Surrogate-model predictions

- wurtzite AlN, Fe at a site normally held by Al in the first coordination shell of interstitial Na: surrogate HSE06 equilibrium binding energy at mid-gap 0.43 eV
- wurtzite GaN, Y_Ga substitutional defect immediately neighbouring an interstitial N atom: ML-predicted HSE06 (remark: shallow levels aren't counted) E_C − ε(+2/+1) 2.74 eV
- Hf0.5Zr0.5O2 in hafnia's polar orthorhombic form, with Hf and Zr in alternate (001) planes, Ta on the Hf sublattice and a single Ti atom replacing Hf side by side: ML-HSE06 defect-pair binding energy for Ta_Hf(+1) + Ti_Hf(+1) → Ta_Hf–Ti_Hf(+2) 0.01 eV
- 3C-SiC, I on C's site next to P on Si's site: ML-HSE06 energy gain upon I_C(+1) + P_Si(+1) → I_C–P_Si(+2) 0.14 eV
- β-Ga2O3, Y on Ga's site next to interstitial O: ML-predicted HSE06 fixed-charge binding energy for Y_Ga(0) + O_i(0) → Y_Ga–O_i(0) 0.42 eV
- wurtzite ZnO, complex of Cu on the Zn site and substitutional P on the Zn sublattice: ML-estimated HSE06 defect-pair binding energy for Cu_Zn(0) + P_Zn(+1) + e⁻ → Cu_Zn–P_Zn(0) 0.76 eV
- BN, interstitially diffusing Cr carrying total charge +1, hexagonal: ML-estimated r2SCAN migration energy 0.24 eV
- bixbyite Sc2O3, nearest-neighbour configuration of the W_Sc substitutional defect and one Ta atom in place of a host Sc atom: estimated HSE06 (remark: shallow levels aren't counted) +4/+3 thermodynamic level (from VBM) 2.54 eV
- monoclinic HfO2, -1 state of vacancy-mediated P_O (V_O partner): estimated r2SCAN migration barrier 3.11 eV
- diamond (C), substitutional Cl on the C site in the first coordination shell of a single O interstitial: estimated HSE06 (remark: shallow levels aren't counted) location of ε(+2/+1) above the valence band edge 0.88 eV
- zinc-blende InP, In monovacancy next to interstitial N: ML-HSE06 fixed-charge binding energy for v_In(0) + N_i(0) → v_In–N_i(0) 1.98 eV
- MgO (Fm-3m), complex of the Sc-on-Mg substitution and Zr at a site normally held by Mg at nearest-neighbour separation: ML-predicted HSE06 charge-conserving binding energy for Sc_Mg(0) + Zr_Mg(0) + e⁻ → Sc_Mg–Zr_Mg(-1) 0.71 eV
- cubic Y2O3 (Ia-3), Li substituting for Y beside an Al_Y substitution: surrogate HSE06 binding energy associated with Al_Y(0) + Li_Y(-2) → Al_Y–Li_Y(-2) 0.34 eV
- cubic GaAs, Mg_Ga-C_i complex: ML-estimated HSE06 (remark: shallow levels aren't counted) ε(+1/0) above the valence band maximum 0.38 eV
- monoclinic ZrO2, B_Zr–V_Zr pair with charge -5: estimated HSE06 migration barrier 2.55 eV
- β-Si3N4, 1NN complex of the Na_i defect with B on the Si sublattice: ML-estimated HSE06 binding energy (positive if they attract) (B_Si(-1) + Na_i(-1) → B_Si–Na_i(-2)) -0.03 eV
- SiGe, ordered as zinc blende (the real alloy is random), nearest-neighbor pair of substitutional phosphorus on the silicon sublattice and magnesium on the silicon site: estimated HSE06 (remark: shallow levels aren't counted) E_C − ε(0/-1) 1 eV
- alpha-SnO, nearest-neighbour pair of one Mo atom in place of a host Sn atom and Zn occupying one Sn site: estimated HSE06 binding energy for all-neutral constituents 1.14 eV
- hafnon (HfSiO4), first-neighbour pair formed by Zr on the Hf sublattice and Y at a site normally held by Si: ML-predicted HSE06 (remark: shallow levels aren't counted) ε(-1/-2) above the valence band maximum 6.48 eV
- bulk 2H-WSe2, Sn occupying one W site and substitutional Mo on the W site on neighbouring sites: estimated HSE06 (remark: shallow levels aren't counted) location of ε(0/-1) above the valence band edge 0.33 eV
- alpha-quartz GeO2 (P3121), substitutional sulfur on the oxygen sublattice paired with the germanium vacancy: ML-HSE06 neutral-state association energy 4.75 eV
- LaAlO3 (R-3c), +3 state of interstitial Co, rhombohedral: ML-predicted HSE06 migration barrier 2.53 eV
- Si, Si-site Cd with an adjacent Si vacancy [-1], diamond-cubic: surrogate r2SCAN migration enthalpy 1.74 eV
- zinc-blende GaP, migration of the vanadium interstitial, charge state +2: ML-predicted r²SCAN migration barrier 1.51 eV
- germanium, one Na atom in place of a host Ge atom and interstitial C side by side: surrogate HSE06 binding energy associated with Na_Ge(-1) + C_i(+1) → Na_Ge–C_i(0) 1.78 eV
- hexagonal La2O3, Mo_La-Si_La complex: ML-estimated HSE06 (remark: shallow levels aren't counted) ε(+2/+1) referenced to the valence band edge 3.88 eV
- bixbyite In2O3, nearest-neighbor pair of the O vacancy and Zn in place of one In atom: ML-predicted HSE06 binding energy (positive if they attract) (between neutral defects) 3.15 eV
- quartz (SiO2) (P3221), substitutional sodium on the silicon sublattice paired with a rhenium atom occupying a silicon site: ML-HSE06 fixed-charge binding energy for Na_Si(-2) + Re_Si(+1) → Na_Si–Re_Si(-1) 2.96 eV
- wurtzite BeO, P at a site normally held by O adjacent to Na occupying one Be site: surrogate HSE06 energy lowering upon pairing, Na_Be(-1) + P_O(0) → Na_Be–P_O(-1) 0.5 eV
- zinc-blende ZnSe, nearest-neighbor pair of Li in place of one Zn atom and Li at a Zn site: estimated HSE06 binding energy (Fermi level at the valence band's top) -0.1 eV
- InGaZnO4 (P2/m), Si_Ga substitution next to tellurium at an oxygen site, an ordered alloy: ML-estimated HSE06 binding energy (positive if they attract) (Si_Ga(+1) + Te_O(+2) → Si_Ga–Te_O(+3)) -0.73 eV
- ZrSiO4 (I41/amd), first-neighbour pair formed by substitutional B on the Si site and the Al_Si substitutional defect: ML-predicted HSE06 (remark: shallow levels aren't counted) location of ε(0/-1) above the valence band edge 1.36 eV